These notes report only estimates from a machine-learned model of what the named methods would give, not calculations or measurements. Some random noise has been added.

The ML-predicted r2SCAN number for the best-site segregation energy of the TiPdGe (relaxed from COD 8102974)/Si(001) interface with the Cl_i defect (remark: an idealized interface) is -3.7 eV.
The ML-predicted r2SCAN functional places the segregation energy (minimum dopant energy over interface sites minus its energy within the semiconductor) for interstitial O at the Si(110) face beneath a layer of Pd (remark: an idealized interface) at -0.4 eV.
For the dopant segregation energy (positive if the dopant prefers the semiconductor interior to every interface site) of a single Ru interstitial at the SiGe(001) face beneath a layer of Tm (hcp) (remark: an idealized interface), ML-predicted r2SCAN yields -2.1 eV.
If you need the bulk-to-interface segregation energy for an extra Mn atom between lattice sites sitting between the V3Pt film and the Si(111) surface (remark: an idealized interface), ML-predicted r2SCAN gives -1.25 eV.
For the Ge-on-Si substitution at the boundary between Si(110) and a film of W (bcc) (remark: an idealized interface), the interface segregation energy expected from ML-predicted r2SCAN is 0.2 eV.
In the ML-predicted r2SCAN description of one F atom in an interstitial position at the Si(001) face beneath a layer of amorphous Zr0.7La0.3O1.85 (remark: an idealized interface; a learned potential made the glass), the segregation energy (energy change on moving the dopant from inside the semiconductor to its most stable interface site) is -2.0 eV.
